Predictions of a model fitted to DFT for possibly hypothetical materials:

1. Li2CdGeS4 [Pmn21]: ML-r2SCAN+rVV10 isotopically pure average lattice thermal conductivity at 300 K (r2SCAN, BTE) 5.2 W m-1 K-1
2. Bi₂Ru₄O₁₁(1 0 -1) [P2₁/c, No. 14], from the bulk band edges: ML-r²SCAN E_vac − E_VBM 4.95 eV
3. amorphous SiO₂/HfO₂ gate stack with 75% Sc–25% U oxide dipole layer: ML-r²SCAN (remark: a learned potential made the glass; this method failed a lab check; the HfO2 is largely crystalline) ΔVt -0.141 V
4. β-zinc borate phosphate, Oᵢ, growth conditions giving the lowest defect formation energy: ML-r2SCAN with HSE06 band edges (remark: further charges may be stable) ΔHf (EF = E_VBM + Eg/2) 2.81 eV